Calculated results with some random noise added

compound	space group	case	functional	remark	result
α-quartz SiO$_2$	-	Al$_\text{Si}$-Al$_\text{Si}$ associate	approximate HSE06 hybrid DFT	-	(+/0) thermodynamic transition level below the conduction band edge 7.45 eV
beta-Ga$_2$O$_3$	#12	Ti$_\text{Ga}$-N$_\text{O}$ associate	approximate HSE06 hybrid DFT	-	(2+/+) thermodynamic transition level below the conduction band edge 3.06 eV
ZrSiO$_4$	#141	H$_\text{i}$-F$_\text{O}$ associate	approximate HSE06 hybrid DFT	-	(2+/0) thermodynamic transition level below the conduction band edge 2.76 eV
HfZrO$_4$	#7	La$_\text{Hf}$-La$_\text{Hf}$ associate, chemically ordered alloy	approximate HSE06 hybrid DFT	the host may rearrange around La_Hf–La_Hf(+2); the host may rearrange around La_Hf–La_Hf(0); La_Hf–La_Hf can rearrange into a lower defect	(2+/0) thermodynamic transition level below the conduction band edge 4.82 eV
wurtzite AlN	-	Zn$_\text{Al}$	approximate HSE06 hybrid DFT	-	(+/0) thermodynamic transition level below the conduction band edge 5.95 eV
alpha-Al$_2$O$_3$	-	V$_\text{Al}$-Cl$_\text{O}$ associate	approximate HSE06 hybrid DFT	Cl_O–v_Al can rearrange into a lower defect	(−/2−) thermodynamic transition level below the conduction band edge 6.06 eV
4H-SiC	-	S$_\text{C}$-B$_\text{Si}$ associate	approximate HSE06 hybrid DFT	-	(+/0) thermodynamic transition level below the conduction band edge -0.02 eV
InGaZnO4	P2/m	Hf on In's site next to Li on Zn's site, an ordered alloy	approximate HSE06 hybrid DFT	-	(+/0) thermodynamic transition level below the conduction band edge 2.95 eV
β-Si$_3$N$_4$	-	Ti$_\text{Si}$-P$_\text{Si}$ associate	approximate HSE06 hybrid DFT	some electrons of P_Si–Ti_Si(-3) may be the host's own	(2−/3−) thermodynamic transition level below the conduction band edge -0.16 eV
m-HfO$_2$	-	Zr$_\text{Hf}$-Sn$_\text{Hf}$ associate	approximate HSE06 hybrid DFT	-	(0/2−) thermodynamic transition level below the conduction band edge 1.07 eV
baddeleyite (ZrO$_2$)	-	F$_\text{i}$-Nb$_\text{Zr}$ associate	approximate HSE06 hybrid DFT	Nb_Zr–F_i can rearrange into a lower defect	(−/2−) thermodynamic transition level below the conduction band edge 0.9 eV
Si-I	-	Te$_\text{Si}$-Sb$_\text{Si}$ associate	approximate HSE06 hybrid DFT	-	(+/0) thermodynamic transition level below the conduction band edge 0.39 eV